These calculated values have been blurred a little, so none is exact.

The predicted relative energy (Ga site in the 2nd atomic layer of Al0.25Ga0.75N vs. main interface site) for substitutional Sc on the Al or Ga site at the Al0.25Ga0.75N/GaN(0001) heterointerface (2.85×10¹⁴ per cm²), using approximate r²SCAN, is 0.0 eV.
With approximate HSE06, the migration barrier within the (0 0 1) plane for B hopping between interstitial positions in tetragonal tin monoxide (q=+1) (remark: r2SCAN's barrier changed by +0.57 eV from the smaller supercell to the larger, so it may not be converged in the cell's size) is about 1.80 eV.
For the association energy (> 0 is attractive) for neutral pair from neutral constituents of a Zn–vacancy defect pair (Zn_{Ga}–V_{As}) in CuAu-type In0.5Ga0.5As (an ordered alloy), approximate HSE06 yields about 1.75 eV.
What does approximate r²SCAN give for the dopant energy at the interface relative to that in bulk Si0.5Ge0.5 of interfacial Br_i in Si0.5Ge0.5/Si(111) (0.65×10¹⁴ per cm²) (remark: another sort of site lies lower; the alloy is an ordered stand-in)? about 0.0 eV.
For the migration barrier within the (0 0 1) plane for Ni migration by the interstitial mechanism in YOF (R-3m, rhombohedral, charge 0), the approximate r²SCAN value is 1.00 eV.
Applied to substitutional N on the As or P site at the In0.5Al0.5As/InP(001) heterointerface (0.72×10¹⁴ per cm²), approximate r²SCAN gives the band offset shift (In0.5Al0.5As − InP) as about -0.01 eV.
With the approximate r2SCAN (Ansatz, on VASP's structure) functional, the electron injection barrier shift for As for Si in plane 5 (site 4, with 4 Si as neighbours) at a contact of amorphous Ti0.50Si0.50 on Si, sample 14 works out to -0.71 eV.
With the approximate r²SCAN functional, the association energy (> 0 is attractive) for Ge_{Si}^0 + V_{N}^3+ ⇌ (Ge_{Si}–V_{N})^3+ for a Ge–vacancy defect pair (Ge_{Si}–V_{N}) in β-silicon nitride (P63/m) works out to about 0.44 eV.
The entry for Cr(110) on B-ended ZrB2(0001) (aluminium diboride structure) records the approximate r2SCAN+rVV10 ideal work of separation (W_sep) as 5.62 J/m^2.
Note that the approximate r²SCAN dopant energy at the interface relative to that in bulk GaAs for substitutional N on the As site at the In0.25Ga0.75As/GaAs(001) interface (1.56×10¹⁴ per cm²) is -0.2 eV.
